Estimated by a model fitted to DFT

With surrogate r2SCAN+rVV10, we obtain for orthorhombic ZrSi(111) on an orthorhombic Pd7Se4(010) substrate a W_sep of 2.67 J/m^2. Calculations on fcc Cu(111) on a trigonal Ag2F(01-11) substrate with surrogate r2SCAN+rVV10 yield a W_sep of 1.99 J/m^2. Calculations on Fm-3m HfN(100) on Pm-3m TlCl(110) with surrogate r2SCAN+rVV10 (remark: this method failed a lab check: work of separation) yield a W_sep of 1.13 J/m^2. With surrogate r2SCAN+rVV10, we obtain for fcc Pb(110) on a tetragonal Nb5Si3(100) substrate a W_sep of 2.28 J/m^2. Calculations on fcc Ni(100) on a C15 LuIr2(110) substrate with surrogate r2SCAN+rVV10 yield a W_sep of 4.05 J/m^2. With surrogate r2SCAN+rVV10, we obtain for cubic InSb(110) on a cubic Ag2O(110) substrate a W_sep of 1.46 J/m^2. Calculations on Sr(001)/Y-terminated YB2(0001) (aluminium diboride structure) with surrogate r2SCAN+rVV10 (remark: this method has passed no lab check, and failed one on pairs that react) yield a W_sep of 1.02 J/m^2. Calculations on C15 YRh2(100) on a tetragonal MnGa(001) substrate with surrogate r2SCAN+rVV10 yield a W_sep of 3.81 J/m^2. Calculations on Fm-3m MgS(100) on P-3m1 CaCd2As2(0001) with surrogate r2SCAN+rVV10 yield a W_sep of 0.58 J/m^2. Calculations on bcc Ta(100) on a monoclinic MgMoO4(110) substrate with surrogate r2SCAN+rVV10 (remark: this method failed a lab check: work of separation) yield a W_sep of 2.35 J/m^2. Calculations on β-WP2(021) on a tetragonal Y2BiO2(001) substrate with surrogate r2SCAN+rVV10 yield a W_sep of 2.84 J/m^2. With surrogate r2SCAN+rVV10, we obtain for I41/amd Sn(101) on Pmmn Ag3Sn(001) a W_sep of 1.21 J/m^2. With surrogate r2SCAN+rVV10, we obtain for monoclinic Nb2Se3(10-1) on a cubic Ti2C(110) substrate a W_sep of 2.41 J/m^2. Calculations on monoclinic Pd5B2(100) on a rhombohedral RhF3(01-12) substrate with surrogate r2SCAN+rVV10 (remark: this method failed a lab check: work of separation) yield a W_sep of 1.9 J/m^2. Calculations on β-Mo2N(001) on an orthorhombic Na2PtO2(010) substrate with surrogate r2SCAN+rVV10 (remark: this method failed a lab check: work of separation) yield a W_sep of 2.09 J/m^2. Calculations on Pt(111)/Ni2B(112) (CuAl2 structure) with surrogate r2SCAN+rVV10 (remark: this method has passed no lab check, and failed one on pairs that react) yield a W_sep of 4.08 J/m^2.